Estimates for ideal, clean interfaces

KBr(100) [Fm-3m] with a NdCd(111) [Pm-3m] overlayer / ML-predicted r²SCAN+rVV10 (remark: this method failed a lab check: work of separation) / W_sep 0.42 J m-2
CuAu(101) on Ca-ended CaTiO3(010) (orthorhombic perovskite structure) / ML-predicted r²SCAN+rVV10 (remark: this method failed a lab check: a work of adhesion's change between two substrates) / W_sep 0.91 J m-2
Pm-3m HoMg(100) on P21/m ZrSe3(001) / ML-predicted r²SCAN+rVV10 (remark: this method failed a lab check: work of separation) / W_sep 3.26 J m-2
LuIr2(111) [Fd-3m] with a MgAu(110) [Pm-3m] overlayer / ML-predicted r²SCAN+rVV10 / W_sep 2.88 J m-2
In(101) bonded to W5Si3(101) / ML-predicted r²SCAN+rVV10 (remark: this method has passed no lab check, and failed one on pairs that react) / W_sep 2.28 J m-2
PdCoO2(01-12) [R-3m] with a Rh(110) [Fm-3m] overlayer / ML-predicted r²SCAN+rVV10 / W_sep 2.66 J m-2
GeTe(100) [Fm-3m] with a CaHI(001) [P4/nmm] overlayer / ML-predicted r²SCAN+rVV10 / W_sep 0.27 J m-2
TaB2(10-11) [P6/mmm] with a ScSi(111) [Cmcm] overlayer / ML-predicted r²SCAN+rVV10 / W_sep 2.69 J m-2
P-421c Pd4Se(100) on Fm-3m Pd(100) / ML-predicted r²SCAN+rVV10 / W_sep 3.55 J m-2
Sb2Se3(101) [Pnma] with a Co2FeSi(110) [Fm-3m] overlayer / ML-predicted r²SCAN+rVV10 (remark: this method failed a lab check: work of separation) / W_sep 1.77 J m-2
Au(001) bonded to Al-terminated AlB2(0001) / ML-predicted r²SCAN+rVV10 (remark: this method has passed no lab check, and failed one on pairs that react) / W_sep 3.1 J m-2
Cu(111) on MgO(110) (rock salt structure) / ML-predicted r²SCAN+rVV10 (remark: this method failed a lab check: a work of adhesion's change between two substrates) / W_sep 1.59 J m-2
MgF2(100) [P4_2/mnm] with an YNbO4(010) [C2/c] overlayer / ML-predicted r²SCAN+rVV10 / W_sep 1.1 J m-2
MgAl2O4(110) [Fd-3m] with a Li2AgSb(110) [F-43m] overlayer / ML-predicted r²SCAN+rVV10 / W_sep 1.16 J m-2
RuTe2(110) [Pa-3] with a Mo(110) [Im-3m] overlayer / ML-predicted r²SCAN+rVV10 (remark: this method failed a lab check: work of separation) / W_sep 3.07 J m-2
FeS2(100) [Pa-3] with a NaMgF3(010) [Pnma] overlayer / ML-predicted r²SCAN+rVV10 / W_sep 0.62 J m-2